Surrogate-model predictions

crystal  space group  case  functional  result
zinc-blende GaSb  -  Te_Sb-H_i complex  ML-predicted HSE06  association energy for Te_Sb(+1) + H_i(-1) → Te_Sb–H_i(0) 0.69 eV
HfZrO4  Pc  complex of the O interstitial and substitutional In on the Zr site at nearest-neighbour separation, an ordered alloy  ML-estimated HSE06  pair binding energy for a Fermi level at the conduction band's bottom -0.03 eV